Estimated by a model fitted to DFT

ML-estimated DFT-HSE06 gives Si on O's site next to W on Hf's site in HfO2 in Pca21 (remark: shallow levels aren't counted) an E(+8/+6) - E_VBM of 1.69 eV.